Estimates, from a fitted model

# ML-estimated transverse sound velocity [km s⁻¹]; ML-estimated heat conductivity [W/(m K)]
MoC | 5.1 130
Cu0.27Ag0.73InTe2 | 1.61 1.3
BrCl3 | 1.36 1.1
CaGe2MgO6 | 3.76 5.4
K8Zn13.34Cu4.66Sb28 | 1.90 2.6
MgCdSn2P4 | 2.64 4.8
CaBe2Sb2 | 2.72 7.3
Sc1.4Y0.6O3 | 4.45 7.3